Surrogate-model predictions

cubic ScAl3(100)/orthorhombic Rh2S3(010); ML-predicted r²SCAN+rVV10 (remark: this method failed a lab check: work of separation); work of separation (WoS): 2.63 J/m2